Within ML-HSE06+SOC, the AlGaSb (18.75% Al)/Hg0.625Mg0.375Se0.75Te0.25 heterojunction, (001) orientation, at the in-plane lattice constant of GaSb (remark: this method failed a lab check) is found to have a valence band lineup (Al0.1875Ga0.8125Sb measured from Hg0.625Mg0.375Se0.75Te0.25) of 0.85 eV.
the Al0.9375Ga0.0625P0.75Sb0.25/In0.1875Al0.1875Ga0.625P heterojunction, (110) orientation, at the in-plane lattice constant of AlP was studied in ML-HSE06+SOC (remark: this method failed a lab check), where its valence band lineup (Al0.9375Ga0.0625P0.75Sb0.25 measured from In0.1875Al0.1875Ga0.625P) equals 0.42 eV.
Within ML-HSE06+SOC, the GaAsP (12.5% P)/Al0.75Ga0.25As0.9375Sb0.0625 heterojunction, (001) orientation, at the in-plane lattice constant of GaAs (remark: this method failed a lab check) is found to have a valence band lineup (GaAs0.875P0.125 measured from Al0.75Ga0.25As0.9375Sb0.0625) of 0.24 eV.
the MgS/Pt heterojunction, (001) orientation, at the in-plane lattice constant of Si0.25Ge0.75 was studied in ML-HSE06+SOC (remark: this method failed a lab check), where its valence band lineup (MgS measured from Pt) equals -1.67 eV.
the AlSb/In0.625Al0.375As0.75Sb0.25 heterojunction, (001) orientation, at the in-plane lattice constant of InP was studied in ML-HSE06+SOC (remark: this method failed a lab check), where its valence band lineup (AlSb measured from In0.625Al0.375As0.75Sb0.25) equals 0.26 eV.
the InGaP (68.75% In)/InGaSb (31.25% In) heterojunction, (110) orientation, at the in-plane lattice constant of GaAs was studied in ML-HSE06+SOC (remark: this method failed a lab check), where its valence band lineup (In0.6875Ga0.3125P measured from In0.3125Ga0.6875Sb) equals -1.61 eV.
Within ML-HSE06+SOC, the GaPSb (75% Sb)/InAlAs (62.5% In) heterojunction, (001) orientation, at the in-plane lattice constant of GaP0.4375Sb0.5625 (remark: this method failed a lab check) is found to have a valence band lineup (GaP0.25Sb0.75 measured from In0.625Al0.375As) of 0.74 eV.
Within ML-HSE06+SOC, CdS0.75Te0.25/In0.875Ga0.125As0.5P0.5 on InP(001) (remark: this method failed a lab check) is found to have a valence band lineup (CdS0.75Te0.25 measured from In0.875Ga0.125As0.5P0.5) of -0.42 eV.
the InAsP (93.75% P)/InP heterojunction, (001) orientation, at the in-plane lattice constant of GaSb was studied in ML-HSE06+SOC (remark: this method failed a lab check), where its valence band lineup (InAs0.0625P0.9375 measured from InP) equals 0.02 eV.
Within ML-HSE06+SOC, the SiGe (6.25% Ge)/ZnCdS (18.75% Zn) heterojunction, (110) orientation, at the in-plane lattice constant of Ge (remark: this method failed a lab check) is found to have a valence band lineup (Si0.9375Ge0.0625 measured from Zn0.1875Cd0.8125S) of 1.38 eV.
the MgSSe (62.5% Se)/Al0.5625Ga0.4375As0.4375Sb0.5625 heterojunction, (110) orientation, at the in-plane lattice constant of InP was studied in ML-HSE06+SOC (remark: this method failed a lab check), where its valence band lineup (MgS0.375Se0.625 measured from Al0.5625Ga0.4375As0.4375Sb0.5625) equals -2.32 eV.
the AlAs/SiGe (21.875% Ge) heterojunction, (001) orientation, at the in-plane lattice constant of GaAs was studied in ML-HSE06+SOC (remark: this method failed a lab check), where its valence band lineup (AlAs measured from Si0.78125Ge0.21875) equals -0.62 eV.
Within ML-HSE06+SOC, the In0.3125Ga0.6875As0.4375P0.125Sb0.4375/AlGaSb (12.5% Al) heterojunction, (001) orientation, at the in-plane lattice constant of GaSb (remark: this method failed a lab check) is found to have a valence band lineup (In0.3125Ga0.6875As0.4375P0.125Sb0.4375 measured from Al0.125Ga0.875Sb) of -0.13 eV.
the AlGaSb (12.5% Al)/In0.5Al0.0625Ga0.4375As heterojunction, (001) orientation, at the in-plane lattice constant of InP was studied in ML-HSE06+SOC (remark: this method failed a lab check), where its valence band lineup (Al0.125Ga0.875Sb measured from In0.5Al0.0625Ga0.4375As) equals 0.83 eV.
the In0.25Al0.0625Ga0.6875As/Al0.75Ga0.25As0.4375Sb0.5625 heterojunction, (001) orientation, at the in-plane lattice constant of GaSb was studied in ML-HSE06+SOC (remark: this method failed a lab check), where its valence band lineup (In0.25Al0.0625Ga0.6875As measured from Al0.75Ga0.25As0.4375Sb0.5625) equals 0.10 eV.
MgS0.875Te0.125/In0.25Al0.75As on In0.25Al0.75As(001) was studied in ML-HSE06+SOC (remark: this method failed a lab check), where its valence band lineup (MgS0.875Te0.125 measured from In0.25Al0.75As) equals -1.34 eV.